Estimates for ideal, clean interfaces

formula, theory, interface separation energy [J m-2]
Nb3B4(001) covered by RuO2(110), ML-estimated r²SCAN+rVV10, 4.98
Co2FeAl(110) covered by Au(110), ML-estimated r²SCAN+rVV10, 3.18
Fm-3m Ca(111) on Pm-3m LaZn(110), ML-estimated r²SCAN+rVV10, 1.26
Im-3m W(110) on C2/m CoGe(110), ML-estimated r²SCAN+rVV10, 4.64